* LiZn2InS4 (I-42m, No. 121): ML-r²SCAN shifted to the HSE06 gap + spin-orbit coupling onset of direct absorption at 1 per μm 3.09 eV
* Ba3GeO5 (P-43m, No. 215): ML-r²SCAN shifted to the HSE06 gap onset of direct absorption at 1 per μm 4.47 eV
* C18H22P8O2As2 (P-1, No. 2): ML-r²SCAN+rVV10 shifted to the HSE06 gap onset of direct absorption at 1 per μm 3.58 eV
* CsBaBi (P6_3/mmc, No. 194): ML-r²SCAN+rVV10 shifted to the HSE06 gap onset of direct absorption at 1 per μm 1.04 eV
* Cs3La2BiSe6 (C2/m): ML-r²SCAN+rVV10 shifted to the HSE06 gap onset of direct absorption at 1 per μm 3.33 eV
* RbBeCrS3 (Cmcm, No. 63): ML-r²SCAN shifted to the HSE06 gap onset of direct absorption at 1 per μm 2.44 eV
* Rb5FeO4 (P2_1/c, No. 14): ML-r²SCAN+U+rVV10 shifted to the HSE06 gap onset of direct absorption at 1 per μm 3.31 eV
* Bi2US6 (P3_121, No. 152): ML-r²SCAN shifted to the HSE06 gap onset of direct absorption at 1 per μm 2.06 eV
* IrHf2Cl7 (P2/c, No. 13): ML-r²SCAN+U+rVV10 shifted to the HSE06 gap onset of direct absorption at 1 per μm 2.33 eV
* Ca8Sb4H2Po (I4/mmm, No. 139): ML-r²SCAN shifted to the HSE06 gap onset of direct absorption at 1 per μm 1.83 eV
* Rb2GeOS2 (C2/m): ML-r²SCAN+rVV10 shifted to the HSE06 gap onset of direct absorption at 1 per μm 4.35 eV
* Cs2RbPb2Br7 (I4/mmm): ML-r²SCAN+rVV10 shifted to the HSE06 gap onset of direct absorption at 1 per μm 2.46 eV
* Y4O5F3 (P1, No. 1): ML-r²SCAN+U shifted to the HSE06 gap onset of direct absorption at 1 per μm 4.84 eV
* CsScGeS4 (P21/m): ML-r²SCAN+rVV10 shifted to the HSE06 gap onset of direct absorption at 1 per μm 3.24 eV
* C10H8FN3O4 (P2_1, No. 4): ML-r²SCAN+rVV10 shifted to the HSE06 gap onset of direct absorption at 1 per μm 3.68 eV
* Na2ZnCl4 (Pna21): ML-r²SCAN+rVV10 shifted to the HSE06 gap onset of direct absorption at 1 per μm 6.01 eV